At the ML-r²SCAN level, the AgHf/a-Al2O3 interface, interfacial oxygen 4.5 nm⁻² (remark: a learned potential made the glass) shows an ideal work of separation with unrelaxed surfaces of 2.93 J m⁻².

At the ML-r²SCAN level, the AgIn/a-SiO2 interface (remark: a learned potential made the glass) shows an ideal work of separation with unrelaxed surfaces of 0.04 J m⁻².

At the ML-r²SCAN level, the largely disordered Ni3Au/a-HfO2 interface, interfacial oxygen 4.5 nm⁻² (remark: a learned potential made the glass) shows an ideal work of separation with unrelaxed surfaces of 2.32 J m⁻².

According to ML-r²SCAN, the crystalline LaTaN2/a-HfSiO4 interface (remark: a learned potential made the glass) has an ideal work of separation with unrelaxed surfaces of 1.57 J m⁻².